Estimates, from a fitted model

For each compound: ML-estimated high-frequency dielectric constant; ML-estimated thermal conductivity [W/(m K)]
Ca2Ni0.9Mg0.1MoO6 = 4.7 2.58
LiCrAgPS5 = 6.5 1.02
La2NiIr0.2Ru0.8O6 = 5.9 2.75
Se0.89Te0.11 (P3121) = 11 1.17
SrZn8W3N12 = 5.7 4.69
Pr2ZnCo2Ag2O8 = 5.5 2.11
ZrCoO3 = 4.5 4.49
OsH8Cl6N2 = 3.3 1.62